1. CaLa2F8 in C2/m: ML-r²SCAN+U and HSE06 optical permittivity ε_opt 2.42